ML estimates for materials that may not exist (not simulated directly).

[ML-r2SCAN with HSE06 band edges] palladium diarsenide on top of O-terminated diamond(001) (remark: this method failed a lab check): electron barrier height = 2.95 eV